Estimated by a model fitted to DFT

When a Pm-3m LaCd (110)/R-3m barium orthovanadate (0001) stack is calculated with ML-r2SCAN+rVV10 (remark: this method failed a lab check: work of separation), the work of separation is 0.67 J/m^2.
When chromium (110) in contact with Sn-ended calcium stannate (010) is calculated with ML-r2SCAN+rVV10 (remark: this method failed a lab check: a work of adhesion's change between two substrates), the work of separation is 3.35 J/m^2.
When a Cmcm CaAg (001)/I4_1md niobium phosphide (101) stack is calculated with ML-r2SCAN+rVV10, the work of separation is 2.3 J/m^2.
We ran ML-r2SCAN+rVV10 on I4/mcm CuAl2(101) on P63/mmc Pt2B(0001) and found that its work of separation is 3.8 J/m^2.
We ran ML-r2SCAN+rVV10 on a R-3m PtCoO2 (11-20)/Pnnm copper diselenide (001) stack and found that its work of separation is 1.36 J/m^2.
When a Pm-3m HoRh (110)/F-43m cadmium telluride (110) stack is calculated with ML-r2SCAN+rVV10 (remark: this method failed a lab check: work of separation), the work of separation is 1.6 J/m^2.
We ran ML-r2SCAN+rVV10 on a Fm-3m thorium dioxide (111)/P-3m1 magnesium bromide (0001) stack and found that its work of separation is 0.33 J/m^2.
When Fm-3m TaN(100) on I4/mcm CsN3(112) is calculated with ML-r2SCAN+rVV10 (remark: this method failed a lab check: work of separation), the work of separation is 0.95 J/m^2.
When a Fd-3m HfW2 (111)/Fm-3m lithium antimonide (111) stack is calculated with ML-r2SCAN+rVV10 (remark: this method failed a lab check: work of separation), the work of separation is 2 J/m^2.
We ran ML-r2SCAN+rVV10 on a P-62m palladium silicide (0001)/P4_2/m La2Pd2O5 (100) stack (remark: this method failed a lab check: work of separation) and found that its work of separation is 1.56 J/m^2.
When a Cmcm scandium digermanide (010)/Pbcn FeAl3Si2 (001) stack is calculated with ML-r2SCAN+rVV10, the work of separation is 2.4 J/m^2.
When a Cmcm titanium disilicide (010)/C2/m indium germanate (111) stack is calculated with ML-r2SCAN+rVV10 (remark: this method failed a lab check: work of separation), the work of separation is 2.45 J/m^2.
We ran ML-r2SCAN+rVV10 on P-3m1 PtTe2(0001) on I41/a BaWO4(101) (remark: this method failed a lab check: work of separation) and found that its work of separation is 0.28 J/m^2.
We ran ML-r2SCAN+rVV10 on a C222_1 Y3TaO7 (010)/Fm-3m potassium fluoride (100) stack and found that its work of separation is 0.61 J/m^2.
When indium (101) in contact with O-ended PdCoO2 (0001) is calculated with ML-r2SCAN+rVV10 (remark: this method has passed no lab check, and failed one on pairs that react), the work of separation is 2.75 J/m^2.
We ran ML-r2SCAN+rVV10 on a P6_3/mcm Ta5N6 (0001)/R-3m boron suboxide (10-11) stack (remark: this method failed a lab check: work of separation) and found that its work of separation is 3.34 J/m^2.
We ran ML-r2SCAN+rVV10 on a R-3m KPrTe2 (10-14)/P-4m2 InGaP2 (100) [zincblende (110)] stack and found that its work of separation is 0.43 J/m^2.
We ran ML-r2SCAN+rVV10 on a P-62m Pd2Ge (10-10)/Pm-3m SmRh (110) stack and found that its work of separation is 2.9 J/m^2.
We ran ML-r2SCAN+rVV10 on Ir(111) on Zr-ended ZrB2(0001) (aluminium diboride structure) (remark: this method has passed no lab check, and failed one on pairs that react) and found that its work of separation is 5.92 J/m^2.
We ran ML-r2SCAN+rVV10 on a P4_12_12 tellurium dioxide (101)/Pnma magnesium tetraboride (101) stack and found that its work of separation is 2.09 J/m^2.
When P63/mmc WB2(0001) on P-3m1 CaMg2As2(0001) is calculated with ML-r2SCAN+rVV10 (remark: this method failed a lab check: work of separation), the work of separation is 1.86 J/m^2.
When Pnma TiB(101) on P63/mmc Zr(0001) is calculated with ML-r2SCAN+rVV10, the work of separation is 4.66 J/m^2.
When Fm-3m SrF2(111) on P-3m1 Ge2Sb2Te5(0001) is calculated with ML-r2SCAN+rVV10, the work of separation is 0.28 J/m^2.
When Fm-3m Cu(111) on Pnma Ni2Si(100) is calculated with ML-r2SCAN+rVV10, the work of separation is 3.19 J/m^2.
We ran ML-r2SCAN+rVV10 on P-6m2 ZrTe(10-11) on I41/amd Sn(100) and found that its work of separation is 1.76 J/m^2.
We ran ML-r2SCAN+rVV10 on an I-43d yttrium sesquicarbide (110)/R-3m strontium nitride bromide (10-14) stack (remark: this method failed a lab check: work of separation) and found that its work of separation is 1.21 J/m^2.
When a P-4m2 Ga2AsP (100) [zincblende (110)]/P2_1/c lanthanum tantalate (001) stack is calculated with ML-r2SCAN+rVV10, the work of separation is 0.87 J/m^2.
When P63/mmc Pm(0001) on Pmn21 Cu2ZnSiS4(010) is calculated with ML-r2SCAN+rVV10 (remark: this method failed a lab check: work of separation), the work of separation is 1.89 J/m^2.
We ran ML-r2SCAN+rVV10 on a Fd-3m NdMg2 (100)/Fm-3m lanthanum monosulfide (100) stack and found that its work of separation is 1.26 J/m^2.
We ran ML-r2SCAN+rVV10 on P63/mmc Ta4AlC3(0001) on P-1 HfZrO4(001) [baddeleyite (001)] (remark: this method failed a lab check: work of separation) and found that its work of separation is 2.61 J/m^2.
When Fm-3m PmPo(100) on Fm-3m Al(100) is calculated with ML-r2SCAN+rVV10, the work of separation is 1.24 J/m^2.
We ran ML-r2SCAN+rVV10 on a R-3m LiPb (10-11)/R-3 zinc metatitanate (10-14) stack (remark: this method failed a lab check: work of separation) and found that its work of separation is 1.27 J/m^2.